These calculated values have been blurred a little, so none is exact

Crystal	System	Theory	Depth of the +2/+1 level below the CBM [eV]
monoclinic HfO2	Nb_Hf-V_O complex	approximate HSE06	1.76